Surrogate-model predictions (not calculations).

At the ML model of a dielectric-dependent hybrid with spin–orbit coupling level, the PbTi0.25Sn0.75O3/CaTiO3 heterojunction on a (001) CaHfO3 substrate (remark: this method failed a lab check) shows a conduction-band offset (CaTiO3 minus PbSn0.75Ti0.25O3) of -0.2 eV.